Estimates for ideal, clean interfaces

Compound  Theory  Remark  Work of separation [J/m²]
cubic TiN (100) grown on cubic Gd3Ga5O12 (110)  ML-estimated r2SCAN+rVV10  this method failed a lab check: work of separation  1.69
fcc Th (100) grown on CaFe2O4-type SrY2O4 (001)  ML-estimated r2SCAN+rVV10  this method failed a lab check: work of separation  1.36